formula  symmetry  system  method  remark  result
amorphous Al61As25Sr14 oxynitride with 30% N  -  -  ML-DFT-HSE06  a learned potential made the glass  predicted gap with tail states 3.81 eV
orthorhombic Y2MgZn2Si  Amm2, orthorhombic  -  ML-DFT-r2SCAN  -  bulk modulus 72 GPa
orthorhombic CuCdGaS3(101) surface  C2221, orthorhombic  from the bulk band edges  ML-r2SCAN+rVV10  -  ionization energy 5.41 eV
tetragonal Sc4IrIn3  P4/mmm, tetragonal  -  ML-r2SCAN+rVV10  -  plasma frequency 3.49 eV
CoSi3  P63/mmc  (0001) surface  ML-r2SCAN+rVV10  -  work function 4.99 eV
tetragonal Cs3La3Cu4AuCl12  I4/mmm, tetragonal  -  ML-r2SCAN+rVV10  -  formation energy -1.90 eV per atom
magnesium (0001) (P63/mmc) on lithium hexafluorozirconate (10-11) (P-31m), lattice match 2  -  -  ML-r2SCAN+rVV10 with HSE06 band edges  this method failed a lab check  electron barrier 0.93 eV
tetragonal TiGa(112) surface  P4/mmm, tetragonal  -  ML-RPBE  -  adsorption energy of H by RPBE -0.43 eV
trigonal Sr2Al2Sn3  P3212, trigonal  -  ML-DFT-r2SCAN  -  predicted band gap 0.00 eV
hexagonal BaPtAl(0001) surface  P63/mmc, hexagonal  -  ML-RPBE  -  adsorption energy of OOH by RPBE 1.65 eV
orthorhombic AgCu2F8  I222, orthorhombic  -  ML-DFT-r2SCAN  -  hole mass 10.7 m_e
Li2ZnO2  P21/c  -  ML-DFT-r2SCAN  -  formation energy -1.84 eV per atom
Pd3P on AlAs(001)  -  -  ML-r2SCAN with HSE06 band edges  this method failed a lab check  electron barrier 0.94 eV
Eu4SbAsI2  Pm  (20-1) surface  ML-r2SCAN+rVV10  -  work function 2.76 eV
germanium telluride (100) (Fm-3m) on trimolybdenum silicide (100) (Pm-3n)  -  -  ML-r2SCAN+rVV10  this method failed a lab check  work of separation 2.62 J/m²
rhombohedral Cs4CCl3(11-20) surface  R-3m, rhombohedral  -  ML-DFT-r2SCAN  -  surface energy 0.15 J/m²
cubic Li3Mg3Sc2Ga10Bi2  F-43m, cubic  -  ML-DFT-r2SCAN  -  plasma frequency 3.94 eV
BiCu3Mg2O6  R-3c  -  ML-DFT-r2SCAN  -  formation energy -1.50 eV per atom
RuAu on amorphous ZrO2  -  -  ML-DFT-r2SCAN  a learned potential made the glass; this method failed a lab check  effective work function 4.71 eV
orthorhombic RbIO3  Pnma, orthorhombic  -  ML-DFT-r2SCAN  without LO-TO splitting  highest zone-center phonon 810 cm⁻¹
orthorhombic Cr8P5  Amm2, orthorhombic  -  ML-DFT-PBEsol  -  bulk modulus 224 GPa
trigonal Li2BaTe2  P-3m1, trigonal  -  ML-DFT-HSE06  -  predicted band gap 2.81 eV
triclinic CaAlCrO4  P-1, triclinic  -  ML-PBE0  -  static dielectric constant 10.1
orthorhombic Sr2SnSe4(121) surface  Pnma, orthorhombic  -  ML-DFT-r2SCAN  -  ionization energy 5.23 eV
TaPtGa  F-43m  at 300 K  ML-DFT-r2SCAN  -  isotopically pure lattice thermal conductivity 31.9 W/(m K)
interface of germanium with In0.4375Al0.5625As0.1875P0.8125 grown on GaSb(001)  -  -  ML-HSE06+SOC  this method failed a lab check  hole barrier from the first layer into the second 1.04 eV
zirconium silicon sulfide/monolayer palladium disulfide junction  -  -  ML-r2SCAN+rVV10  -  unrelaxed work of separation 0.29 J/m²
Ti6Si4Te5Se15  Cmce  -  ML-DFT-HSE06  -  predicted band gap 0.94 eV
non-crystalline Se0.84Te0.13Si0.03  -  -  ML-r2SCAN+rVV10  a learned potential made the glass  Young's modulus 12.7 GPa
tetragonal Hf5TaPt4(100) surface  P4/m, tetragonal  -  ML-DFT-r2SCAN  -  work function 4.09 eV
tetragonal MnSbO4  I41md, tetragonal  -  ML-DFT-r2SCAN  -  bulk modulus 197 GPa
triclinic Y3Cu3WN3O6  P1, triclinic  -  ML-DFT-r2SCAN  without LO-TO splitting  highest zone-center phonon 940 cm⁻¹